Surrogate-model predictions

| Compound | Symmetry | System | Functional | Remark | Result |
|---|---|---|---|---|---|
| 4H-SiC | - | Sr_Si substitution beside Be in place of one Si atom | ML-estimated HSE06 | - | binding energy (positive if they attract) (Be_Si(-2) + Sr_Si(-1) → Be_Si–Sr_Si(-3)) 0.15 eV |
| alpha-Al2O3 | R-3c | Be_i interstitial beside tungsten replacing an aluminum atom | ML-HSE06 | shallow levels aren't counted | thermodynamic +4/+3 level above the valence band 2.62 eV |
| polar orthorhombic HfO2 | - | extra, interstitial Mn atom beside La at a Hf site | ML-estimated HSE06 | - | pair binding energy (La_Hf(-1) + Mn_i(+1) → La_Hf–Mn_i(0)) 0.49 eV |